# Surrogate-model predictions for real and hypothetical materials (not first-principles results)

compound, theory, remark, result
CaSn0.25Ti0.75O3/KTaO3 on KTaO3(001), an ML model of a dielectric-dependent hybrid with spin–orbit coupling, this method failed a lab check, CBO (KTaO3 relative to CaSn0.25Ti0.75O3) -0.25 eV
"interface of LaScO3 with K0.5Na0.5Ta0.25Nb0.75O3, coherently strained to (001)-oriented BiIn0.75Lu0.25O3", an ML model of a dielectric-dependent hybrid with spin–orbit coupling, this method failed a lab check, CBO (K0.5Na0.5Ta0.25Nb0.75O3 relative to LaScO3) -3.01 eV
"interface of β-AlInxGa1−xO3 (x = 0.5) with β-(AlxGa1−x)2O3 (x = 0.25), coherently strained to (001)-oriented β-Al0.75In0.25GaO3", an ML model of a dielectric-dependent hybrid with spin–orbit coupling, this method failed a lab check, CBO (β-Al0.5Ga1.5O3 relative to β-AlIn0.5Ga0.5O3) 0.24 eV
"interface of β-(InxGa1−x)2O3 (x = 0.25) with β-Al1.5In0.25Ga0.25O3, coherently strained to (001)-oriented β-AlGaO3", an ML model of a dielectric-dependent hybrid with spin–orbit coupling, this method failed a lab check, CBO (β-Al1.5In0.25Ga0.25O3 relative to β-In0.5Ga1.5O3) 1.32 eV
"interface of PbTiSe3 with YLuO3, coherently strained to (001)-oriented Ba0.5Pb0.5TiO3", an ML model of a dielectric-dependent hybrid with spin–orbit coupling, this method failed a lab check, CBO (YLuO3 relative to PbTiSe3) 3.35 eV
"interface of SrGeO3 with PbHfxTi1−xO3 (x = 0.75), coherently strained to (001)-oriented KTa0.25Nb0.75O3", an ML model of a dielectric-dependent hybrid with spin–orbit coupling, this method failed a lab check, CBO (PbHf0.75Ti0.25O3 relative to SrGeO3) 1.77 eV
"interface of SrTiO3 with AgTaxSb1−xO3 (x = 0.75), coherently strained to (001)-oriented Y0.5Bi0.5GaO3", an ML model of a dielectric-dependent hybrid with spin–orbit coupling, this method failed a lab check, CBO (AgTa0.75Sb0.25O3 relative to SrTiO3) 0.13 eV
Ca0.5Pb0.5GeO3/YAl0.75Sc0.25O3 on LaGaO3(001), an ML model of a dielectric-dependent hybrid with spin–orbit coupling, this method failed a lab check, CBO (YAl0.75Sc0.25O3 relative to Ca0.5Pb0.5GeO3) 3.95 eV
"interface of NaTaO3 with LaScO3, coherently strained to (001)-oriented LSAT", an ML model of a dielectric-dependent hybrid with spin–orbit coupling, this method failed a lab check, CBO (LaScO3 relative to NaTaO3) 2.18 eV
β-InGaO3/β-Al0.25In0.25Ga1.5O3 on β-AlGaO3(−201), an ML model of a dielectric-dependent hybrid with spin–orbit coupling, this method failed a lab check, CBO (β-Al0.25In0.25Ga1.5O3 relative to β-InGaO3) 0.62 eV
"interface of SrSnxTi1−xO3 (x = 0.25) with SrSnO3, coherently strained to (001)-oriented SrTiO3", an ML model of a dielectric-dependent hybrid with spin–orbit coupling, this method failed a lab check, CBO (SrSnO3 relative to SrSn0.25Ti0.75O3) 0.19 eV
"interface of β-Al1.25In0.5Ga0.25O3 with β-Al0.25In0.25Ga1.5O3, coherently strained to (010)-oriented β-Al0.25In0.25Ga1.5O3", an ML model of a dielectric-dependent hybrid with spin–orbit coupling, this method failed a lab check, CBO (β-Al0.25In0.25Ga1.5O3 relative to β-Al1.25In0.5Ga0.25O3) -0.42 eV
"interface of BiScO3 with LaxY1−xScO3 (x = 0.5), coherently strained to (001)-oriented BaSn0.25Ge0.75O3", an ML model of a dielectric-dependent hybrid with spin–orbit coupling, this method failed a lab check, CBO (La0.5Y0.5ScO3 relative to BiScO3) 1.81 eV
AgNbO3/KTa0.25Sb0.75O3 on SrHfO3(001), an ML model of a dielectric-dependent hybrid with spin–orbit coupling, this method failed a lab check, CBO (KTa0.25Sb0.75O3 relative to AgNbO3) -0.66 eV
"interface of KxNa1−xTaO3 (x = 0.5) with BaxCa1−xTiO3 (x = 0.5), coherently strained to (001)-oriented Sr0.5Pb0.5Hf0.5Sn0.5O3", an ML model of a dielectric-dependent hybrid with spin–orbit coupling, this method failed a lab check, CBO (Ba0.5Ca0.5TiO3 relative to K0.5Na0.5TaO3) -0.26 eV
β-Al0.75Ga1.25O3/β-Al1.25Ga0.75O3 on β-Al0.5In0.25Ga1.25O3(010), an ML model of a dielectric-dependent hybrid with spin–orbit coupling, this method failed a lab check, CBO (β-Al1.25Ga0.75O3 relative to β-Al0.75Ga1.25O3) 0.51 eV
PbZrO3/Sr0.5Pb0.5ZrO3 on KNbO3(001), an ML model of a dielectric-dependent hybrid with spin–orbit coupling, this method failed a lab check, CBO (Sr0.5Pb0.5ZrO3 relative to PbZrO3) 1.08 eV
"interface of β-(AlxGa1−x)2O3 (x = 0.25) with β-Al1.25In0.5Ga0.25O3, coherently strained to (001)-oriented β-Ga2O3", an ML model of a dielectric-dependent hybrid with spin–orbit coupling, this method failed a lab check, CBO (β-Al1.25In0.5Ga0.25O3 relative to β-Al0.5Ga1.5O3) 0.07 eV
β-Al0.75Ga1.25O3/β-In0.5Ga1.5O3 on β-Al0.5Ga1.5O3(001), an ML model of a dielectric-dependent hybrid with spin–orbit coupling, this method failed a lab check, CBO (β-In0.5Ga1.5O3 relative to β-Al0.75Ga1.25O3) -1.05 eV
Ba0.5Pb0.5HfO3/BaHf0.25Sn0.75O3 on Ba0.5Pb0.5TiO3(001), an ML model of a dielectric-dependent hybrid with spin–orbit coupling, this method failed a lab check, CBO (BaHf0.25Sn0.75O3 relative to Ba0.5Pb0.5HfO3) -0.17 eV
"interface of BaSnO3 with LaScO3, coherently strained to (001)-oriented PrScO3", an ML model of a dielectric-dependent hybrid with spin–orbit coupling, this method failed a lab check, CBO (LaScO3 relative to BaSnO3) 3.31 eV
"interface of AgTaO3 with SrSnO3, coherently strained to (001)-oriented BiAl0.25Sc0.75O3", an ML model of a dielectric-dependent hybrid with spin–orbit coupling, this method failed a lab check, CBO (SrSnO3 relative to AgTaO3) 0.09 eV
"interface of KxAg1−xTaO3 (x = 0.5) with SrHfO3, coherently strained to (001)-oriented Ba0.5Pb0.5TiO3", an ML model of a dielectric-dependent hybrid with spin–orbit coupling, this method failed a lab check, CBO (SrHfO3 relative to K0.5Ag0.5TaO3) 2.28 eV
"interface of BaxPb1−xTiO3 (x = 0.5) with KxNa1−xNbO3 (x = 0.5), coherently strained to (001)-oriented KNbO3", an ML model of a dielectric-dependent hybrid with spin–orbit coupling, this method failed a lab check, CBO (K0.5Na0.5NbO3 relative to Ba0.5Pb0.5TiO3) -0.33 eV